Compound; Theory; Mass per unit volume [g cm⁻³]
a-Se0.57Ge0.32S0.11; an ML model of a learned potential; 3.70
a-S0.77Ga0.16As0.07; an ML model of a learned potential; 2.58
amorphous silicon aluminum yttrium scandium oxynitride (Si0.41Al0.4Y0.15Sc0.04O1.057N0.432); an ML model of a learned potential; 3.27
amorphous magnesium silicon scandium oxynitride (Mg0.41Si0.4Sc0.19O1.032N0.308); an ML model of a learned potential; 3.00
a-Si0.52Te0.25As0.23; an ML model of a learned potential; 4.03
a-Si0.48La0.31Sc0.15Al0.06Ox; an ML model of a learned potential; 3.97
a-Te0.49Sb0.3Ge0.21; an ML model of a learned potential; 5.84
amorphous Ta42Si42Al16 oxide; an ML model of a learned potential; 4.28
a-Se0.68Sn0.32; an ML model of a learned potential; 4.72
amorphous As48Y38Al14 oxynitride with 24% N; an ML model of a learned potential; 4.56
amorphous Si61Al29Ca10 oxynitride with 18% N; an ML model of a learned potential; 2.66
a-Te0.73Sb0.14Si0.13; an ML model of a learned potential; 5.31